- amorphous Si86Y14 oxynitride with 34% N: ML-r²SCAN (remark: a learned potential made the glass) ΔEf -2.30 eV/atom